Neural-network predictions (not calculations):

When S7Sr3U [No. 44] is calculated with ML-r2SCAN+rVV10, the m_h* is 4.0 m_0.
When Cl8Hg2PdTl2 [No. 2] is calculated with ML-r2SCAN+U+rVV10, the m_h* is 4.1 m_0.
When Ag2BGaSe4 [No. 82] is calculated with ML-r2SCAN+rVV10, the m_h* is 0.81 m_0.
When Br5Cs2FHf [No. 107] is calculated with ML-r2SCAN+rVV10, the m_h* is 1.50 m_0.
When Li4Ag2Te3 [P-3m1] is calculated with ML-r2SCAN+rVV10, averaged at 300 K, the mean hole effective mass m_h* is 0.52 m_0.
When Cr3CuS5 [No. 33] is calculated with ML-r2SCAN, averaged at 300 K, over all directions, the mean hole effective mass m_h* is 2.19 m_0.
When GeN6O24Ti4 [No. 146] is calculated with ML-r2SCAN+U, the m_h* is 16.7 m_0.
We ran ML-r2SCAN+rVV10 on BiBr5Ca4 [No. 65] and found that its m_h* is 0.57 m_0.
When CoIO6Ra [No. 149] is calculated with ML-DFT-r2SCAN, the m_h* is 12.7 m_0.
When Ag2GeHgSe2Te2 [No. 82] is calculated with ML-r2SCAN+rVV10, averaged at 300 K, the mean hole effective mass m_h* is 0.55 m_0.
We ran ML-DFT-r2SCAN on Bi2ZnF8 [C2/m] and found that its m_h* is 2.04 m_0.
When F6HfMg [No. 225] is calculated with ML-DFT-r2SCAN, the m_h* is 4.1 m_0.
When C24H16CoN10Se2 [No. 2] is calculated with ML-r2SCAN+rVV10, the m_h* is 10.2 m_0.
When F15LiO14W7 [No. 2] is calculated with ML-DFT-r2SCAN, the m_h* is 8.4 m_0.
We ran ML-DFT-r2SCAN on Na2LiRhH6 [P-3m1] and found that its m_h* is 7.7 m_0.
When C4N4PtY2 [No. 56] is calculated with ML-DFT-r2SCAN, the m_h* is 0.97 m_0.
We ran ML-HSE06 with spin-orbit coupling where it matters, averaged at 300 K, over all directions on Cu3Al3Si5P8Te4 [C2] and found that its average effective mass of holes with the HSE06 hybrid functional is 0.47 m_0.
We ran ML-DFT-r2SCAN on Na2O6PbU [No. 147] and found that its m_h* is 3.17 m_0.
We ran ML-r2SCAN+U on CaNb3(SO4)6 [P1] and found that its m_h* is 15.2 m_0.
When BaF8Mn2Ni [No. 10] is calculated with ML-r2SCAN+U, the m_h* is 14.1 m_0.
We ran ML-r2SCAN+U on MnO6PbW [No. 149] and found that its m_h* is 0.96 m_0.
When AgAsNiO4 [No. 82] is calculated with ML-DFT-r2SCAN, the m_h* is 4.9 m_0.
We ran ML-r2SCAN+U on Al3Br15Hg6I8Mn3Ni [No. 156] and found that its m_h* is 2.70 m_0.
We ran ML-DFT-r2SCAN on LaS6Sn2Y [No. 2] and found that its m_h* is 0.95 m_0.